Surrogate-model predictions

| compound | theory | remark | work of separation [J/m²] |
|---|---|---|---|
| zircon-type ZrSiO4 (100) deposited on rhombohedral Al4C3 (0001) | ML-predicted r2SCAN+rVV10 | - | 0.99 |
| tetragonal Sr4As2O (001) deposited on trigonal GaAsO4 (01-12) | ML-predicted r2SCAN+rVV10 | - | 1.51 |
| orthorhombic IrSi (011) deposited on hexagonal Tc (10-10) | ML-predicted r2SCAN+rVV10 | - | 4.04 |
| hexagonal WC (11-20) deposited on tetragonal MgF2 (100) | ML-predicted r2SCAN+rVV10 | this method failed a lab check: work of separation | 0.56 |
| Td-WTe2 (001) deposited on β-Zr2N2S (0001) | ML-predicted r2SCAN+rVV10 | this method failed a lab check: work of separation | 0.59 |
| hexagonal WN (0001) deposited on L-Mg2NF (100) | ML-predicted r2SCAN+rVV10 | this method failed a lab check: work of separation | 2.38 |
| bcc Na (100) deposited on cubic ZrMo2 (110) | ML-predicted r2SCAN+rVV10 | - | 1.35 |
| orthorhombic SrNbO3 (010) deposited on orthorhombic SrZrO3 (101) | ML-predicted r2SCAN+rVV10 | this method failed a lab check: work of separation | 2.9 |
| trigonal Ag2F (10-10) deposited on cubic SrHg (100) | ML-predicted r2SCAN+rVV10 | - | 3.27 |
| P63/mmc TlInS2(0001) on P63/mmc ScAl3C3(0001) | ML-predicted r2SCAN+rVV10 | - | 1.53 |
| α-V2C (110) deposited on tetragonal Ta5Si3 (110) | ML-predicted r2SCAN+rVV10 | - | 5.16 |
| tetragonal BaTiO3 (210) deposited on SnSe (111) [Cmcm] | ML-predicted r2SCAN+rVV10 | - | 0.91 |